# ML estimates for real and hypothetical materials (not first-principles results)

Q: What does ML-r2SCAN+U give for La2W3O12 (space group C2/c, monoclinic)?
A: The estimated minimum direct energy gap is 4.52 eV.

Q: What does ML-r2SCAN give for Sb2O(SO4)2 (space group P4_12_12, tetragonal)?
A: The polaron binding energy E_pol (electron) is 289 meV.

Q: What does ML-r2SCAN+rVV10 with HSE06 band edges give for a native phosphorus interstitial (P_i) in ordered InAs0.75P0.25 (space group Pmm2, orthorhombic) (at the allowed chemical potentials that minimize its formation energy) (remark: further charges may be stable)?
A: The formation energy E_f of the defect with charge 0 for a Fermi level at the top of the valence band is 2.82 eV.

Q: What does ML-r2SCAN+rVV10 give for C12H18Br4 (space group Cc, monoclinic)?
A: The estimated min. direct gap (incl. SOC) is 4.06 eV.